# Output of a DFT surrogate for possibly hypothetical materials

crystal & symmetry & case & functional & remark & result \\
\hline
ZrPdSi2 & Pnma & (011) surface & ML-r²SCAN & - & WF 4.17 eV \\
InₓAl₁₋ₓAs (x = 0.5)/In₀.₆₂₅Al₀.₀₆₂₅Ga₀.₃₁₂₅As interface, pseudomorphic on InP(001) & - & - & ML-HSE06 + SOC & this method failed a lab check & valence-band offset (In₀.₅Al₀.₅As minus In₀.₆₂₅Al₀.₀₆₂₅Ga₀.₃₁₂₅As) -0.27 eV \\
HfNb2N & P4/nmm & (101) surface & ML-r²SCAN & - & ΔE_ads(CO) at the r²SCAN level -3.16 eV \\
Hf-Ti-Sn compound Hf₂TiSn₃ & Pnma, orthorhombic & (230) facet & ML-r²SCAN & - & WF 4.23 eV \\
Mg2GeO4 & Pnma & (100) surface & ML-r²SCAN & - & IP 5.96 eV \\
InSiO₃ & P3̄1m, trigonal & - & ML-evGW0 & - & estimated band-gap energy 5.41 eV \\
Ba-Na-Sc-Ga compound Ba₄NaSc₃Ga₄ & F4̄3m, cubic & - & ML-LDA & - & ΔE_f -0.27 eV per atom \\
BaAcBi₁₁Sc₁₀RuO₃₆ & P1, triclinic & - & ML-r²SCAN & - & ΔE_f -2.49 eV per atom \\